Estimates for ideal, clean interfaces

| Compound | Functional | Remark | Interfacial work of separation [J/m^2] |
|---|---|---|---|
| Sr2Si(100)/Mg2SiO4(010) | ML-predicted r2SCAN+rVV10 | - | 1.81 |
| TaNi2(001)/NbSi2(0001) | ML-predicted r2SCAN+rVV10 | - | 4.48 |
| ZrH2(101)/YAg(100) | ML-predicted r2SCAN+rVV10 | - | 2.12 |
| AuSn(0001)/BaMg2As2(0001) | ML-predicted r2SCAN+rVV10 | this method failed a lab check: work of separation | 1.66 |
| Rb2Se3(110)/NaF(100) | ML-predicted r2SCAN+rVV10 | - | 0.21 |
| TiRe(110)/BaMg2As2(10-11) | ML-predicted r2SCAN+rVV10 | this method failed a lab check: work of separation | 1.67 |
| I4/mmm NbGa3(001) on Pm-3m VRh3(111) | ML-predicted r2SCAN+rVV10 | - | 4.18 |
| PtSb(10-11)/ZrTe5(010) | ML-predicted r2SCAN+rVV10 | - | 0.84 |